Learned estimates of DFT results for real and hypothetical materials:

According to ML-r2SCAN+rVV10 with HSE06 band edges, a cubic HoAs(100)/cubic GaAs(110) Schottky contact (remark: this method failed a lab check; 4f levels left out) has an n-type Schottky barrier of 0.76 eV.

According to ML-r2SCAN+rVV10 with HSE06 band edges, a hexagonal Pm(0001)/hexagonal MoS2(0001) Schottky contact (remark: this method failed a lab check; 4f levels left out) has an n-type Schottky barrier of 0.53 eV.

At the ML-r2SCAN+rVV10 with HSE06 band edges level, I4/mmm Gd2BiO2(101) on P21/m ZrSe3(001) (remark: this method failed a lab check; 4f levels left out) shows an n-type Schottky barrier of 0.27 eV.

According to ML-r2SCAN+rVV10 with HSE06 band edges, an orthorhombic W2C(010)/rhombohedral LiRhO2(0001) Schottky contact (remark: this method failed a lab check) has an n-type Schottky barrier of 1.24 eV.

According to ML-r2SCAN+rVV10 with HSE06 band edges, I41/amd Sn(101) on P4/nmm ThOTe(001), fit 2 (remark: this method failed a lab check) has an n-type Schottky barrier of -0.15 eV.

At the ML-r2SCAN+rVV10 with HSE06 band edges level, a cubic Al(111)/RhNbO4(20-1) (C2/m) Schottky contact, fit 4 (remark: this method failed a lab check) shows an n-type Schottky barrier of 0.81 eV.

According to ML-r2SCAN+rVV10 with HSE06 band edges, a TaN(11-20) (P-6m2)/tetragonal GeO2(100) Schottky contact (remark: this method failed a lab check) has an n-type Schottky barrier of 0.11 eV.

According to ML-r2SCAN+rVV10 with HSE06 band edges, P6/mmm TaB2(0001) on P42/mnm GeO2(100), fit 3 (remark: this method failed a lab check) has an n-type Schottky barrier of -0.09 eV.

At the ML-r2SCAN+rVV10 with HSE06 band edges level, P63/mmc AuSn(0001) on Pnma Sr3GeO(100) (remark: this method failed a lab check) shows an n-type Schottky barrier of 0.73 eV.

At the ML-r2SCAN+rVV10 with HSE06 band edges level, a hexagonal Ti(10-10)/orthorhombic SnWO4(010) Schottky contact (remark: this method failed a lab check) shows an n-type Schottky barrier of 0.01 eV.

At the ML-r2SCAN+rVV10 with HSE06 band edges level, Pnma NiSi(001) on Pnma Sb2Se3(100) (remark: this method failed a lab check) shows an n-type Schottky barrier of 0.44 eV.

According to ML-r2SCAN+rVV10 with HSE06 band edges, a tetragonal TiAl(101)/tetragonal CdZnTe2(100) [zincblende (110)] Schottky contact (remark: this method failed a lab check) has an n-type Schottky barrier of 0.31 eV.